Approximate values from a learned model for known or invented materials:

| crystal | space group | system | method | remark | result |
|---|---|---|---|---|---|
| H33C29NO4F2 | P-1, #2 | - | ML-DFT-HSE06 | - | estimated band gap 4.08 eV |
| MgSc2S4 | I-4, #82 | - | ML-HSEsol | - | static dielectric constant 12.7 |
| Ba2GaNbO6 | Fm-3m, #225 | vanadium substituting for Nb | ML-DFT-HSE06 | further charges may be stable | transition level above valence band (0/-1) 2.46 eV |
| Cd5SeS4 | C2/m, #12 | - | ML-DFT-r2SCAN | - | mean electron effective mass 0.152 electron masses |
| La2NiRuGe2 | P-4m2, #115 | - | ML-DFT-PBEsol | - | bulk modulus 67 GPa |
| film of HfNi2Si2 on Cd2SeTe(001) | - | - | ML-r2SCAN with HSE06 band edges | this method failed a lab check | electron barrier 0.11 eV |
| non-crystalline Hf0.46Ti0.36La0.12Nb0.06O1.97 | - | - | ML-r2SCAN+rVV10 | a learned potential made the glass | density 6.88 g/cm³ |
| crystalline Zr3MoC4/HfO2 | - | - | ML-DFT-r2SCAN | a learned potential made the glass | unrelaxed work of separation 1.80 J/m² |
| V | Im-3m | V migration by the vacancy mechanism, path: the easiest | ML-r2SCAN on a learned potential's paths | - | migration barrier 0.50 eV |
| a-Y0.71Ni0.29 | - | - | ML-DFT-r2SCAN | a learned potential made the glass; the modulus is about 15% above a fully relaxed glass's | Young's modulus 41.6 GPa |
| PbSnO3/BaTiO3 on Ba0.5Pb0.5SnO3(001) | - | - | an ML model of a dielectric-dependent hybrid + spin-orbit coupling | this method failed a lab check | electron barrier from the first layer into the second -0.16 eV |
| film of CoSi on c-BN(001) | - | - | ML-r2SCAN with HSE06 band edges | this method failed a lab check | electron barrier 3.07 eV |
| V4Co5Sb5 | I-4 | neutral V vacancy, V-rich | ML-DFT-r2SCAN | - | formation energy 2.24 eV |
| amorphous Si27As42S31 | - | - | ML-DFT-HSE06 | a learned potential made the glass | estimated gap without tail states 2.34 eV |
| AuTc on amorphous HfO2 with 2 O/nm² between them | - | - | ML-DFT-r2SCAN | a learned potential made the glass | unrelaxed work of separation 1.87 J/m² |
| Na2MnHfO4 | Pc, #7 | - | ML-r2SCAN+U | - | shear modulus 31.1 GPa |